Estimated by a model fitted to DFT

Crystal & Method & Work of separation [J/m²] \\
\hline
cubic BaSnO$_{3}$(100)/cubic C(100) interface & ML-predicted r2SCAN+rVV10 & 3.22 \\
cubic Li$_{2}$AgSb(110)/cubic Ag$_{2}$O(110) interface & ML-predicted r2SCAN+rVV10 & 2.02 \\
orthorhombic antiperovskite Sr$_{3}$SiO(100)/cubic NaBr(110) interface & ML-predicted r2SCAN+rVV10 & 0.46 \\
tetragonal Mo$_{5}$Si$_{3}$(110)/cubic Ir(111) interface & ML-predicted r2SCAN+rVV10 & 5.3 \\
hexagonal Hf$_{5}$Al$_{3}$N(0001)/CrB-type NiB(111) interface & ML-predicted r2SCAN+rVV10 & 3.75 \\
fcc Pt(100)/cubic YB$_{6}$(110) interface & ML-predicted r2SCAN+rVV10 & 4.35 \\
cubic MgAu(100)/C15 YPt$_{2}$(111) interface & ML-predicted r2SCAN+rVV10 & 2.96 \\
rhombohedral RbLaO$_{2}$(0001)/β-Ag$_{2}$MoO$_{4}$(111) interface & ML-predicted r2SCAN+rVV10 & 0.52 \\